Estimates for ideal, clean interfaces

Task: estimate the ML-predicted r²SCAN+rVV10 result for hexagonal CdS(10-10) grown on rhombohedral RbTmS2(0001).
Answer: W_sep 0.35 J m-2